Estimates for ideal, clean interfaces

At the ML-estimated r2SCAN+rVV10 level, Tc(0001) [P6_3/mmc] on an YOF(0001) [R-3m] substrate (remark: this method failed a lab check: work of separation) shows a work of separation of 0.71 J/m². At the ML-estimated r2SCAN+rVV10 level, Sr2Ta2O7(010) [Cmcm] on a Sr3Ti2O7(001) [I4/mmm] substrate shows a work of separation of 1.09 J/m².